Surrogate-model predictions

Calculations on a P21/m Bi2In4S9(100)/Immm LiC(011) stack with ML-predicted r2SCAN+rVV10 yield an ideal work of separation of 0.31 J m-2.

Calculations on Fm-3m ZrN(100) on P-6m2 TaN(11-20) with ML-predicted r2SCAN+rVV10 yield an ideal work of separation of 2.5 J m-2.

With ML-predicted r2SCAN+rVV10, we obtain for a Pnma CoB(210)/Fddd TiSi2(111) stack an ideal work of separation of 2.75 J m-2.

With ML-predicted r2SCAN+rVV10, we obtain for I4/mcm Pt3Ge(211) on Pm-3m NdHg(111) an ideal work of separation of 3.44 J m-2.

Calculations on a Cmc21 WP2(021)/C2/m As2Te3(100) stack with ML-predicted r2SCAN+rVV10 (remark: this method failed a lab check: work of separation) yield an ideal work of separation of 0.35 J m-2.

With ML-predicted r2SCAN+rVV10, we obtain for P63/mmc Tc(0001) on Fm-3m K2SiF6(111) (remark: this method failed a lab check: work of separation) an ideal work of separation of 0.41 J m-2.

With ML-predicted r2SCAN+rVV10, we obtain for a film of TiAl(101) on ZrN(001) (rock salt type) (remark: this method has passed no lab check, and failed one on pairs that react) an ideal work of separation of 2.29 J m-2.

With ML-predicted r2SCAN+rVV10, we obtain for a Fm-3m Pt(111)/P-3m1 ThCu2P2(0001) stack (remark: this method failed a lab check: work of separation) an ideal work of separation of 2.41 J m-2.

Calculations on a Pm-3m MgPd(110)/P4mm BaTiO3(100) stack with ML-predicted r2SCAN+rVV10 (remark: this method failed a lab check: work of separation) yield an ideal work of separation of 1.35 J m-2.

With ML-predicted r2SCAN+rVV10, we obtain for an Im-3m Nb(111)/Fm-3m Pt(100) stack an ideal work of separation of 6.29 J m-2.

With ML-predicted r2SCAN+rVV10, we obtain for an Im-3m Ir3Ge7(110)/Fm-3m Al(110) stack an ideal work of separation of 2.3 J m-2.

With ML-predicted r2SCAN+rVV10, we obtain for an Im-3m Na(100)/P63/mmc Ti3Al(0001) stack an ideal work of separation of 1.16 J m-2.

With ML-predicted r2SCAN+rVV10, we obtain for a P42/ncm AuBr(001)/F-43m VFeSb(100) stack an ideal work of separation of 1.25 J m-2.

With ML-predicted r2SCAN+rVV10, we obtain for a Pnma PrScO3(001)/P4mm PbTiO3(100) stack an ideal work of separation of 1.97 J m-2.

With ML-predicted r2SCAN+rVV10, we obtain for an I4/mmm VNi3(101)/P-3m1 AgScSe2(0001) stack (remark: this method failed a lab check: work of separation) an ideal work of separation of 2.18 J m-2.

With ML-predicted r2SCAN+rVV10, we obtain for a Pnnm FeAs2(001)/I41/amd TbVO4(110) stack an ideal work of separation of 1.01 J m-2.

With ML-predicted r2SCAN+rVV10, we obtain for a P63/mmc NiSb(10-10)/I-42d ZnGeP2(110) stack (remark: this method failed a lab check: work of separation) an ideal work of separation of 1.43 J m-2.

With ML-predicted r2SCAN+rVV10, we obtain for a film of Os(0001) on VC(110) (rock salt type) (remark: this method has passed no lab check, and failed one on pairs that react) an ideal work of separation of 5.44 J m-2.

With ML-predicted r2SCAN+rVV10, we obtain for Pm-3m YPd3(111) on Pm-3m ScF3(110) (remark: this method failed a lab check: work of separation) an ideal work of separation of 0.87 J m-2.

With ML-predicted r2SCAN+rVV10, we obtain for an I4/mmm NbPd3(112)/R-3m B13C2(0001) stack an ideal work of separation of 4.04 J m-2.

With ML-predicted r2SCAN+rVV10, we obtain for a film of Be(0001) on LaInO3(001) (orthorhombic perovskite type) (remark: this method failed a lab check: a work of adhesion's change between two substrates) an ideal work of separation of 1.75 J m-2.

Calculations on a Fm-3m NaBr(110)/P42/mnm MnF2(100) stack with ML-predicted r2SCAN+rVV10 yield an ideal work of separation of 0.38 J m-2.

With ML-predicted r2SCAN+rVV10, we obtain for P63/mmc Zn(0001) on Pm-3n W(110) an ideal work of separation of 3.59 J m-2.

With ML-predicted r2SCAN+rVV10, we obtain for a P4/mmm FePd(101)/R-3m Ti8C5(01-15) stack an ideal work of separation of 3.27 J m-2.

Calculations on Pm-3m CuAu3(100) on R3m MoS2(0001) with ML-predicted r2SCAN+rVV10 (remark: this method failed a lab check: work of separation) yield an ideal work of separation of 0.99 J m-2.

Calculations on a P41212 Ti5Si4(100)/Fm-3m Li2S(111) stack with ML-predicted r2SCAN+rVV10 (remark: this method failed a lab check: work of separation) yield an ideal work of separation of 1.08 J m-2.

With ML-predicted r2SCAN+rVV10, we obtain for C2/m Ni3Sn4(100) on Cmcm SrSn(111) an ideal work of separation of 1.94 J m-2.

With ML-predicted r2SCAN+rVV10, we obtain for a Pm-3m YbIn(110)/Pm-3m Ca3PN(110) stack (remark: this method failed a lab check: work of separation) an ideal work of separation of 1.11 J m-2.

With ML-predicted r2SCAN+rVV10, we obtain for a film of Sr(001) on MoB2(01−12) (rhombohedral MoB2 type) (remark: this method has passed no lab check, and failed one on pairs that react) an ideal work of separation of 2.05 J m-2.

Calculations on a P63mc InN(0001)A/R-3m Sr2NI(0001) stack with ML-predicted r2SCAN+rVV10 yield an ideal work of separation of 0.54 J m-2.

With ML-predicted r2SCAN+rVV10, we obtain for a film of Co(0001) on TaN-terminated Ta2N(10−11) (ε-Fe2N type) (remark: this method has passed no lab check, and failed one on pairs that react) an ideal work of separation of 3.18 J m-2.

With ML-predicted r2SCAN+rVV10, we obtain for a P63/mmc Sr(10-10)/Fm-3m PbS(111) stack (remark: this method failed a lab check: work of separation) an ideal work of separation of 1.53 J m-2.